crystal  theory  interface dipole potential step ΔV [eV]
copper(100) on Hg2GeSe4(001)  ML-r2SCAN+rVV10  -0.07
PrCd(100) on NaScO2(10-14)  ML-r2SCAN+rVV10  1.71
F-43m ZnSe(110) on Cc Cu2GeSe3(010)  ML-r2SCAN+rVV10  -0.21
Im-3m Fe(110) on Pn-3m SiC2N4(100)  ML-r2SCAN+rVV10  -1.22
AlGa3N4(010) [wurtzite (11-20)] on zirconium triselenide (001)  ML-r2SCAN+rVV10  0.57
lead iodide (0001) [4H polytype] on GST124(0001)  ML-r2SCAN+rVV10  -0.04
rhodium trifluoride (01-12) on strontium metaniobate (010)  ML-r2SCAN+rVV10  2.06
C2/m BiS2(110) on Fm-3m PbS(100)  ML-r2SCAN+rVV10  0.28
P-4m2 AlInAs2(001) [zincblende (100)] on Fm-3m LiCl(100)  ML-r2SCAN+rVV10  0.49
I-42d AgInSe2(101) on Fm-3m KF(100)  ML-r2SCAN+rVV10  1.39
strontium zinc oxide (001) on copper gallium diselenide (110)  ML-r2SCAN+rVV10  -1.34
ScNi2(111) on SrDy2Ta2O9(110) [Cmc2_1]  ML-r2SCAN+rVV10  0.97